Calculated results with some random noise added

α-Al₂O₃ in R3̄c, defect pair of Zr substituting for Al and Hf substituting for Al | approximate HSE06 | transition level above valence band (0/-1) 7.28 eV
hexagonal GeO₂, defect pair of N substituting for O and N substituting for O | approximate HSE06 (remark: the host may rearrange around N_O–N_O(+2)) | transition level above valence band (+2/+1) 1.59 eV
hexagonal La₂O₃ in P3̄m1, oxygen divacancy | approximate HSE06 | transition level above valence band (0/-1) 4.93 eV
zinc-blende ZnSe in F4̄3m, defect pair of In substituting for Zn and Al substituting for Zn | approximate HSE06 | transition level above valence band (+2/0) 2.04 eV
monoclinic Ga₂O₃, defect pair of Zn substituting for Ga and Be substituting for Ga | approximate HSE06 (remark: the host may rearrange around Be_Ga–Zn_Ga(+1)) | transition level above valence band (+1/0) 0.59 eV
zinc-blende Si₀.₅Ge₀.₅, defect pair of interstitial H and P substituting for Si, ordered arrangement of the alloy atoms | approximate HSE06 (remark: P_Si–H_i(+2) can rearrange into a lower defect) | transition level above valence band (+2/0) -0.24 eV
wurtzite AlN, defect pair of Hf substituting for Al and Ca substituting for Al | approximate HSE06 | transition level above valence band (+2/+1) -0.38 eV
CuAu-I ordered In₀.₅Ga₀.₅As in P4̄m2, defect pair of an In-site vacancy and Te substituting for As, ordered arrangement of the alloy atoms | approximate HSE06 | transition level above valence band (0/-1) 0.12 eV